Approximate values from a learned model (not calculations).

Q: What does ML-r²SCAN give for Y7Pd3 (P6_3mc)?
A: The E_f is -0.56 eV atom⁻¹.

Task: estimate the ML-r2SCAN+rVV10 result for Na5TlTe3S (C2/m).
Answer: E_f -0.92 eV atom⁻¹